a-HfO2 with a Ni3Mo metal gate by ML-r²SCAN (remark: a learned potential made the glass; this method failed a lab check) -> effective work function 4.26 eV
Ni8PtGe2O14 (C2) by ML-r²SCAN -> electron effective mass 1.08 electron masses